Predictions of a model fitted to DFT for possibly hypothetical materials

Li₂Ba₃HfGe₂O₁₆Se₂ (P3̄, trigonal) | ML-r2SCAN | cohesive energy: 5.03 eV atom⁻¹
ZnCd₂Se₂S (Cmc2₁, orthorhombic) | ML-r2SCAN shifted to the HSE06 gap | E_onset (direct absorption, α = 10/μm): 3.42 eV